Surrogate-model predictions

Q: What does ML-estimated r2SCAN+rVV10 give for In(101) bonded to orthorhombic perovskite-type LaInO3(010) (remark: this method failed a lab check: a work of adhesion's change between two substrates)?
A: The ideal work of separation (W_sep) is 1.96 J/m².